In place of calculations or measurements, all entries below give a machine-learned model's estimate of what the named method would yield. Some random noise has been added.

For the AuSn/Si(001) interface with the tantalum interstitial (remark: an idealized interface), we find the estimated r2SCAN meta-GGA segregation energy to be -1.36 eV.
According to estimated r2SCAN meta-GGA, the bulk-to-interface transfer energy (dopant energy at the best interface site minus that in the semiconductor) for an interstitial palladium atom at the junction of ZrIr$_3$ and Si(111) (remark: an idealized interface) equals -1.9 eV.
Applied to substitutional Be neighboring substitutional vanadium in Si-I, estimated HSE06 hybrid DFT gives the association energy (neutral pair from neutral constituents, isolated defects minus complex) as about 1.78 eV.
Based on estimated HSE06 hybrid DFT, the interstitial trapping energy (energy before capture minus energy after, neutral charge states throughout) for a single hafnium interstitial held at the B3V cluster in diamond-cubic Ge (Fd-3m) is estimated at about 5.2 eV.
Estimated r2SCAN meta-GGA | a single oxygen interstitial at the interface of Ge(001) with an overlayer of amorphous Tm$_{0.9}$Zn$_{0.1}$O$_{1.45}$ (remark: an idealized interface; a learned potential made the glass) | dopant segregation energy (best interface site relative to the semiconductor interior, negative if the interface is preferred) | -0.7 eV
The estimated HSE06 hybrid DFT data give the E_bind (> 0 is attractive) for neutral pair from neutral constituents for the complex formed by a Si vacancy and a Cr-on-Ge substitution in zinc-blende SiGe (an ordered alloy) as 2.0 eV.
